Approximate values from a learned model for known or invented materials.

We ran ML-r²SCAN on hexagonal CaLa2Al6 (P6/mmm, No. 191) and found that its volume is 24.4 Å^3/atom.
When a fluorine-on-oxygen substitution (FO) in monoclinic YTaO4 (C2/c, No. 15) is calculated with ML-HSE (remark: further charges may be stable), the donor level (0/1+) below E_c is 1.19 eV.
When La3ScS6 (Pm) is calculated with ML-r2SCAN+SOC, the spin-orbit-induced spin splitting in the valence band is 0.02 meV.
We ran ML-r2SCAN+rVV10 on R-3m KBiS2(11-20) on I-43d Th3Sb4(110) and found that its interface dipole barrier is -0.94 eV.
When cubic CrIn15Te16 (Im-3m, No. 229) is calculated with ML-r2SCAN+rVV10, the magnitude of the spin polarization at the Fermi level is 11.5 %.
We ran ML-r²SCAN on monoclinic NiNTe (P21/c, No. 14) (calculated at 300 K) and found that its κ_L along c is 1.52 W m⁻¹ K⁻¹.
When trigonal Ba4Ru2O9 (P321, No. 150) is calculated with ML-r2SCAN and HSE06, the max. shear d coefficient is 2.50 pC/N.
When monoclinic CuMgSn2Se4 (P2/m, No. 10) is calculated with ML-r²SCAN, the volume is 22.9 Å^3/atom.
We ran ML-r2SCAN+rVV10 on monoclinic Ca2MgSeCl8 (P2/m, No. 10) and found that its estimated smallest direct gap including spin–orbit coupling (SOC) is 2.66 eV.
We ran ML-r2SCAN with HSE06 band edges on antisite gallium on the silicon sublattice (GaSi) in SrGa2Si2O8 feldspar (in the growth limit that most favours this defect) (remark: further charges may be stable) and found that its E_f(q = +2, E_F = E_VBM) is 1.15 eV.
When trigonal BaSrZrPdRh (P3m1, No. 156) is calculated with ML-r2SCAN+rVV10, the elastic stiffness constant C44 is 5.2 GPa.
We ran ML-r²SCAN on tetragonal Sc6PdPt (I4/mmm, No. 139) and found that its reflectance at 450 nm is 37.2 %.